Machine-learning estimates, not calculations

GaAs, complex formed by a Cl substitutional on As and a C substitutional on As; estimated HSE06; pairing energy (positive = bound) for neutral defects: 1.43 eV
wurtzite GaN (space group P63mc), La on Ga's site next to interstitial Co; estimated HSE06; pairing energy (positive = bound) for neutral defects: 0.22 eV
Ge, complex formed by the Li interstitial and substitutional Cl; ML-HSE06; pairing energy (positive = bound) for neutral defects: 1.01 eV
α-quartz SiO2 (space group P3221), interstitial Na next to interstitial vanadium (V, which isn't a vacancy); surrogate HSE06; pairing energy (positive = bound) for Na_i• + vanadium_i•• → (Na_i–vanadium_i)•••: -1.48 eV
HfSiO4 (space group I41/amd), Fe on Si's site next to interstitial N; ML-HSE06; pairing energy (positive = bound) for Fe_Si′′ + N_i′ → (Fe_Si–N_i)′′′: -0.16 eV
AlN, complex formed by the Ni interstitial and a Sr substitutional on Al; ML-HSE06; pairing energy (positive = bound) for Fermi energy at the conduction band edge: 0.36 eV
zinc-blende GaP (space group F-43m), In on Ga's site next to interstitial Ni; ML-predicted HSE06; pairing energy (positive = bound) for Fermi energy at mid-gap: 0.1 eV
diamond cubic Si (space group Fd-3m), As on Si's site next to interstitial Co; ML-predicted HSE06; pairing energy (positive = bound) for As_Si• + Co_i• → (As_Si–Co_i)••: -0.51 eV
orthorhombic HfO2 (space group Pca21), complex formed by a Sn substitutional on Hf and a N substitutional on O; ML-HSE06; pairing energy (positive = bound) for N_O••• + Sn_Hf× → (N_O–Sn_Hf)•••: 0.57 eV
4H-SiC (space group P63mc), C on Si's site next to interstitial Li; surrogate HSE06; pairing energy (positive = bound) for neutral defects: 0.66 eV
sinoite (Si2N2O), complex formed by a W substitutional on Si and an Al substitutional on Si; ML-HSE06; pairing energy (positive = bound) for Al_Si′ + W_Si′ → (Al_Si–W_Si)′′: -0.55 eV
h-BN (space group P63/mmc), complex formed by a Re substitutional on B and a F substitutional on N; ML-predicted HSE06; pairing energy (positive = bound) for neutral defects: 3.45 eV
wurtzite BeO (space group P63mc), complex formed by a Sc substitutional on Be and a Cl substitutional on O; ML-estimated HSE06; pairing energy (positive = bound) for Cl_O′ + Sc_Be′ → (Cl_O–Sc_Be)′′: 1.71 eV
InP, complex formed by a vacant P site and an O substitutional on P; ML-predicted HSE06; pairing energy (positive = bound) for O_P• + Va_P• → (O_P–Va_P)••: 0.16 eV
2H-WSe2 (space group P63/mmc), complex formed by a Sr substitutional on W and a Re substitutional on W; ML-estimated HSE06; pairing energy (positive = bound) for Re_W× + Sr_W′′ → (Re_W–Sr_W)′′: 1 eV
cubic Y2O3 (space group Ia-3), vacancy of O next to interstitial Li; estimated HSE06; pairing energy (positive = bound) for Va_O•• + Li_i• → (Va_O–Li_i)•••: -0.47 eV
β-Si3N4 (space group P63/m), Te on N's site next to interstitial K; ML-predicted HSE06; pairing energy (positive = bound) for Te_N• + K_i• → (Te_N–K_i)••: -0.36 eV
ZnSe, complex formed by the N interstitial and the Fe interstitial; surrogate HSE06; pairing energy (positive = bound) for Fermi energy at the valence band edge: 0.23 eV
A-La2O3, complex formed by the K interstitial and a Sr substitutional on La; surrogate HSE06; pairing energy (positive = bound) for Fermi energy at the conduction band edge: 0.14 eV
C (space group Fd-3m), Sn on C's site next to interstitial Na; ML-HSE06; pairing energy (positive = bound) for Sn_C× + Na_i• → (Sn_C–Na_i)•: 0.03 eV
tetragonal GeO2, complex formed by a Zn substitutional on Ge and a Nb substitutional on Ge; surrogate HSE06; pairing energy (positive = bound) for Nb_Ge• + Zn_Ge′ → (Nb_Ge–Zn_Ge)×: 0.91 eV
zinc-blende CdTe (space group F-43m), Si on Cd's site next to interstitial H; ML-predicted HSE06; pairing energy (positive = bound) for Si_Cd•• + H_i• → (Si_Cd–H_i)•••: -0.36 eV
theta-Al2O3, complex formed by the Cl interstitial and a Ga substitutional on Al; ML-predicted HSE06; pairing energy (positive = bound) for Ga_Al× + Cl_i•• → (Ga_Al–Cl_i)••: 0.1 eV
alpha-SnO, complex formed by the Li interstitial and the C interstitial; ML-HSE06; pairing energy (positive = bound) for Fermi energy at mid-gap: 0.2 eV
cuprite (Cu2O), complex formed by a Na substitutional on Cu and an As substitutional on O; ML-predicted HSE06; pairing energy (positive = bound) for neutral defects: 0.03 eV
zinc-blende AlAs (space group F-43m), Zn on Al's site next to interstitial Ni; ML-estimated HSE06; pairing energy (positive = bound) for Zn_Al′ + Ni_i•• → (Zn_Al–Ni_i)•: 0.97 eV
bixbyite Sc2O3, complex formed by a Mo substitutional on Sc and an Al substitutional on Sc; ML-predicted HSE06; pairing energy (positive = bound) for Al_Sc× + Mo_Sc′ → (Al_Sc–Mo_Sc)′: 0.21 eV
MgO, complex formed by a S substitutional on O and a C substitutional on O; ML-HSE06; pairing energy (positive = bound) for C_O′ + S_O× → (C_O–S_O)′: 0.39 eV
monoclinic ZrO2, complex formed by a Ca substitutional on Zr and a C substitutional on Zr; surrogate HSE06; pairing energy (positive = bound) for C_Zr× + Ca_Zr× → (C_Zr–Ca_Zr)×: 1.53 eV
ZnO, complex formed by the Co interstitial and a Ba substitutional on Zn; ML-estimated HSE06; pairing energy (positive = bound) for Fermi energy at the valence band edge: 0.05 eV
HfZrO4 (space group Pc), Ba on Zr's site next to interstitial Co, an ordered alloy; surrogate HSE06; pairing energy (positive = bound) for Ba_Zr′′ + Co_i× → (Ba_Zr–Co_i)′′: 0.39 eV
zinc-blende SiGe (space group F-43m), C on Si's site next to F on Si's site, an ordered alloy; ML-predicted HSE06; pairing energy (positive = bound) for C_Si× + F_Si′ → (C_Si–F_Si)′: 0.44 eV